Output of a DFT surrogate for known or invented materials (not first-principles results):

Calculations on the (11-20) surface of Mg2Zn (P-3) with ML-r2SCAN yield a surface energy of 0.78 J/m^2.